Approximate values: calculated results with some random noise added.

If you need the band offset VBM(PbI₂) − VBM(InSe) for an InSe/PbI₂ van der Waals heterostructure (remark: this method failed a lab check: barrier for holes), approximate r2SCAN+rVV10 with HSE06 band edges gives about -0.5 eV.
Based on approximate r2SCAN with HSE06 band edges, the φBn for the ZnTe(110)/V interface (remark: this method failed a lab check: a barrier's change between two contacts on one III–V crystal; this method failed a lab check: a barrier's change between two nitrides or other such compounds on Si or Ge) is estimated at about 0.37 eV.
For reference, the approximate r2SCAN relative energy of the most stable configuration found at 2.52 Å separation (q = -1, closest pair set to zero) for a substitutional Sn atom next to a substitutional Al atom in cubic diamond (C) is about -2.08 eV.
The approximate HSE06 pair binding energy (neutral defects, energy released on pairing) for an interstitial F atom next to an Al atom occupying a Ga lattice site in GaN (remark: Al_Ga–F_i can rearrange into a lower defect; F_i can rearrange into a lower defect) is -0.1 eV.
Modelling K in Co at 400 K with approximate r2SCAN, one finds that the E_seg,min is -3.1 eV.
We consider Al in place of Ga at the interface of InAs on GaSb(001) (1.33×10¹⁴ per cm²), for which the approximate r2SCAN E(Ga site, 8th atomic layer of GaSb) − E(main interface site) is 0.0 eV.
